Machine-learning estimates, not calculations

ML-predicted r²SCAN+rVV10 predicts that a film of orthorhombic SrCaSn(100) on tetragonal Ba2OTe(001) has a separation work of 0.72 J/m^2.

ML-predicted r²SCAN+rVV10 gives a film of monoclinic Ni3Sn4(001) on hexagonal Hf(10-10) a separation work of 3.19 J/m^2.

ML-predicted r²SCAN+rVV10 gives TaC(001) (rock salt type) with a Pt(111) overlayer (remark: this method has passed no lab check, and failed one on pairs that react) an ideal work of separation (W_sep) of 3.41 J/m^2.

ML-predicted r²SCAN+rVV10 predicts that a film of monoclinic MoO2(100) on cubic Co(100) has a separation work of 2.23 J/m^2.

ML-predicted r²SCAN+rVV10 gives a film of cubic HfRu(110) on trigonal Se(10-10) (remark: this method failed a lab check: work of separation) a separation work of 2.98 J/m^2.

ML-predicted r²SCAN+rVV10 predicts that a film of orthorhombic NdRhO3(100) on cubic AlP(110) has a separation work of 2.44 J/m^2.

ML-predicted r²SCAN+rVV10 gives a film of cubic ZrIr3(110) on hexagonal Zr5Ge3(10-10) a separation work of 5.38 J/m^2.

ML-predicted r²SCAN+rVV10 predicts that a film of cubic Sr3SnO(110) on trigonal Zr5Te6(11-20) has a separation work of 0.89 J/m^2.

ML-predicted r²SCAN+rVV10 predicts that a film of hexagonal WN(0001) on hexagonal NbSe2(0001) has a separation work of 1.98 J/m^2.

ML-predicted r²SCAN+rVV10 gives Fm-3m PaAs(100) on P63mc CdS(10-10) (remark: this method failed a lab check: work of separation) a separation work of 1.06 J/m^2.

ML-predicted r²SCAN+rVV10 predicts that a film of cubic PrMg2(111) on rhombohedral Y2C(0001) has a separation work of 1.75 J/m^2.

ML-predicted r²SCAN+rVV10 predicts that Fm-3m Rh(100) on P-421m BaTe3(100) (remark: this method failed a lab check: work of separation) has a separation work of 2.72 J/m^2.

ML-predicted r²SCAN+rVV10 gives a film of tetragonal Ta2Ni(211) on cubic Au(111) a separation work of 4.21 J/m^2.

ML-predicted r²SCAN+rVV10 gives a film of tetragonal NbTe4(100) on cubic RuAl(100) a separation work of 3.14 J/m^2.

ML-predicted r²SCAN+rVV10 gives ZnTiO3(10−14) (ilmenite type) with a Be(0001) overlayer (remark: this method failed a lab check: a work of adhesion's change between two substrates) an ideal work of separation (W_sep) of 1.39 J/m^2.

ML-predicted r²SCAN+rVV10 predicts that a film of cubic Rh2P(100) on cubic MgO(100) (remark: this method failed a lab check: work of separation) has a separation work of 1.44 J/m^2.

ML-predicted r²SCAN+rVV10 predicts that P4/mmm TiAlN2(001) [rock salt (100)] on Fm-3m Cu(110) has a separation work of 2.21 J/m^2.

ML-predicted r²SCAN+rVV10 gives a film of hexagonal Sc5Si3(10-10) on hexagonal Zr2InN(0001) a separation work of 3.49 J/m^2.

ML-predicted r²SCAN+rVV10 predicts that Fm-3m ThO2(111) on I-42d CuGaSe2(101) has a separation work of 0.48 J/m^2.

ML-predicted r²SCAN+rVV10 predicts that R-3m YOF(01-12) on Pbam Ca2SnO4(010) has a separation work of 1.28 J/m^2.

ML-predicted r²SCAN+rVV10 predicts that P-3m1 CaCd2Sb2(01-11) on R-3m NiBr2(0001) has a separation work of 0.17 J/m^2.

ML-predicted r²SCAN+rVV10 gives a film of orthorhombic TiB(001) on hexagonal AlB2(10-11) a separation work of 3.77 J/m^2.

ML-predicted r²SCAN+rVV10 gives a film of hexagonal TaSi2(0001) on orthorhombic As2O5(110) (remark: this method failed a lab check: work of separation) a separation work of 2.96 J/m^2.

ML-predicted r²SCAN+rVV10 predicts that Fm-3m Al(110) on R-3c AlF3(11-20) (remark: this method failed a lab check: work of separation) has a separation work of 0.43 J/m^2.

ML-predicted r²SCAN+rVV10 gives a film of orthorhombic Ag2GeO3(001) on rhombohedral MgCO3(10-14) a separation work of 0.98 J/m^2.

ML-predicted r²SCAN+rVV10 gives Fm-3m VN(100) on R-3m RbLuO2(0001) (remark: this method failed a lab check: work of separation) a separation work of 0.35 J/m^2.

ML-predicted r²SCAN+rVV10 predicts that Fm-3m LaS(100) on Pm-3m YPt3(110) has a separation work of 2.89 J/m^2.

ML-predicted r²SCAN+rVV10 predicts that a film of tetragonal Mo5Si3(100) on orthorhombic Ni2Si(001) has a separation work of 4.09 J/m^2.

ML-predicted r²SCAN+rVV10 predicts that a film of monoclinic Ni3Sn4(001) on cubic InAs(100) (remark: this method failed a lab check: work of separation) has a separation work of 1.63 J/m^2.

ML-predicted r²SCAN+rVV10 predicts that a film of monoclinic ZnWO4(110) on trigonal Sm2O2S(0001) has a separation work of 1.42 J/m^2.

ML-predicted r²SCAN+rVV10 predicts that a film of cubic NbRh3(100) on hexagonal ZrNi3(0001) has a separation work of 4.59 J/m^2.

ML-predicted r²SCAN+rVV10 gives I4/mmm Pa(110) on P-43m Cu3NbSe4(110) (remark: this method failed a lab check: work of separation) a separation work of 2.04 J/m^2.